Estimates for ideal, clean interfaces

- α-V₂C (110) on top of monoclinic indium tantalate (110): estimated r2SCAN+rVV10 (remark: this method failed a lab check: work of separation) work per unit area to separate the interface into two free surfaces 3.34 J/m²
- CuZn(110) on ZrO2(111) (baddeleyite structure): estimated r2SCAN+rVV10 (remark: this method failed a lab check: a work of adhesion's change between two substrates) reversible work per unit area to separate the interface into two free surfaces 0.9 J/m²
- iridium (001) on a SnO2-terminated barium stannate (001) substrate: estimated r2SCAN+rVV10 (remark: this method failed a lab check: a work of adhesion's change between two substrates) reversible work per unit area to separate the interface into two free surfaces 2.37 J/m²
- Fm-3m Rh(110) on Pm-3m Ba3SnO(110): estimated r2SCAN+rVV10 work per unit area to separate the interface into two free surfaces 2.1 J/m²
- Pm-3m SrTl(110) on P4/mmm BaNb7O9(001): estimated r2SCAN+rVV10 work per unit area to separate the interface into two free surfaces 1.09 J/m²
- I-42d ZnSnAs2(110) on Fm-3m K2SnCl6(100): estimated r2SCAN+rVV10 work per unit area to separate the interface into two free surfaces 0.22 J/m²
- cubic iridium (111) on top of orthorhombic platinum silicide (101): estimated r2SCAN+rVV10 work per unit area to separate the interface into two free surfaces 3.83 J/m²
- cubic cobalt monosilicide (111) on top of cubic HfRu (100): estimated r2SCAN+rVV10 work per unit area to separate the interface into two free surfaces 5 J/m²